Machine-learning estimates for possibly hypothetical materials (not calculations):

We ran ML-r2SCAN meta-GGA on Na4Be3(PO4)3Br in P-43n, #218 and found that its static dielectric constant κ is 5.2.
When ErFe2Al in Pmma, #51 is calculated with ML-r2SCAN meta-GGA, the plasma energy ħω_p is 3.3 eV.